- tin (Sn) (I4_1/amd), dilute Se impurity: ML-r2SCAN ΔH_sol (elemental solute reference) -0.20 eV